1. film of Al₃Sc(111) on La₂O₃(0001): ML-r2SCAN+rVV10 with HSE06 band edges Schottky barrier Φ_n 1.48 eV
2. film of Tl(0001) on Al₂SiO₅(101): ML-r2SCAN+rVV10 with HSE06 band edges Schottky barrier Φ_n 2.28 eV
3. film of Ir(111) on CaTiO₃(001): ML-r2SCAN+rVV10 with HSE06 band edges Schottky barrier Φ_n 0.57 eV
4. film of Ni(001) on Sc₂Si₂O₇(111): ML-r2SCAN+rVV10 with HSE06 band edges Schottky barrier Φ_n 2.20 eV